Estimated by a model fitted to DFT

Within ML-r2SCAN+rVV10, a rhombohedral RbLaO2(0001)/rhombohedral MoS2(0001) stack is found to have a work of separation of 0.29 J m⁻².

Within ML-r2SCAN+rVV10, a monoclinic Ni3Sn4(20-1)/tetragonal Ag2BaGeS4(100) stack (remark: this method failed a lab check: work of separation) is found to have a work of separation of 0.93 J m⁻².